Estimates, from a fitted model

# ML-estimated Debye temperature [K]; ML-estimated isotropic shear modulus [GPa]; ML-estimated incompressibility [gigapascals]; ML-estimated thermal conductivity [W/(m K)]; ML-estimated volume per atom [Å³]
Pd2 Si1 Zr1: 245 44 155 9.1 15.72
Yb₀.₂Pr₀.₈Si: 309 47 77 7.8 23.5
Cu3 O12 Ru4 Sr1: 495 79 224 6.0 10.39
Ni1 Sn2 Y1: 269 36 89 19.9 21.2
Ta₀.₂Mo₀.₈B₂: 709 190 285 44.1 8.66
Ge1 N1 Na1: 449 46 70 6.5 14.77
Pd1 Si3 Yb1: 339 50 111 17.7 17.25
K2 Mn3 Te4: 154 10 20.3 1.41 31.9
LaPt3Se: 212 45 130 15.0 20.0
Ba1 La1 O4 Pt1: 310 48 122 1.62 15.30
Cd2 Ge1: 231 26 59 12.1 22.7
Bi1 Co1 Se1: 266 50 95 2.74 19.61
Si4BiO12: 389 29 39.4 3.47 14.54
In5 Zn8: 211 19 59 68 19.38
Pd1 Pt1 Tl2: 193 35 102 35.8 20.5
La3Ge16Ir4: 289 48 116 9.8 19.26